Neural-network predictions for materials that may not exist (not first-principles results)

ML-r2SCAN+U run on Rb2U2Co3H6C6O18 [Pmm2] finished: separation of the two highest valence bands in the VBM spin channel = 0.012 eV